Q: What does ML-r2SCAN give for ErZnPO (space group P4/nmm) (remark: without LO-TO splitting)?
A: The highest Γ-point phonon frequency is 529 cm⁻¹.

Task: estimate the ML-r2SCAN+rVV10 result for Tm2Al2Se3S (space group P63mc, No. 186) (remark: without LO-TO splitting).
Answer: highest Γ-point phonon frequency 440 cm⁻¹